These calculated values have been blurred a little, so none is exact.

For diffusion of Zn-site Ni via Zn vacancies in ZnTe (F4̄3m, zinc-blende, q = -2, unpaired electrons: 2), we find the approximate DFT-r2SCAN max. ETS over solute jumps to be 1.24 eV.
The max. ETS over solute jumps obtained with approximate DFT-r2SCAN for F migration by the vacancy mechanism in Al2O3 (R-3c, corundum, on O's site, paired with a vacancy of O, charge +1) (remark: At the highest saddle the closed shell isn't the lowest electronic state) is 4.0 eV.
The table lists the approximate DFT-r2SCAN max. ETS over solute jumps for diffusion of Si-site S via Si vacancies in SiC (P6₃mc, 4H, q = -2) as 3.46 eV.
The approximate DFT-r2SCAN value of the max. ETS over solute jumps for diffusion of N-site S via N vacancies in TaN (P6̄m2, WC-type) is about 4.3 eV.
According to approximate DFT-HSE06, the max. ETS over solute jumps for diffusion of Zr-site La via Zr vacancies in ZrO₂ (P2₁/c, monoclinic, q = -5) equals 2.71 eV.
